A fitted model's guesses for known or invented materials (not simulated directly).

monoclinic RhPt3Cu in P2_1/m, No. 11
functional: ML-r2SCAN
E_form: -0.05 eV per atom

AuSbS in Pca21
functional: ML-HSE06+D3
E_form: -0.11 eV per atom

Y3In2Ga3O12 garnet
functional: ML-r2SCANh
E_form: -2.76 eV per atom

CsPbMnCl6 in P1
functional: ML-r2SCAN+U+rVV10
E_form: -1.54 eV per atom

orthorhombic CaZr4N6 in Cmcm, No. 63
functional: ML-r2SCAN
E_form: -1.80 eV per atom

monoclinic Mg3Hg3H8O2 in C2, No. 5
functional: ML-r2SCAN+rVV10
E_form: -0.62 eV per atom

monoclinic Na9Li8Fe4O15 in Cm, No. 8
functional: ML-r2SCAN
E_form: -1.79 eV per atom

tetragonal Pt2AgGa in P4mm, No. 99
functional: ML-r2SCAN
E_form: -0.38 eV per atom

orthorhombic BaMg5Pt2 in Immm, No. 71
functional: ML-LDA
E_form: -0.56 eV per atom

monoclinic rubidium tetrabromozincate in P2_1/m, No. 11
functional: ML-r2SCAN
E_form: -1.62 eV per atom

tetragonal Ni2PdGe2 in P4/nmm, No. 129
functional: ML-r2SCAN
E_form: -0.29 eV per atom

orthorhombic Rh2Si in Pnma, No. 62
functional: ML-r2SCAN+rVV10
E_form: -0.76 eV per atom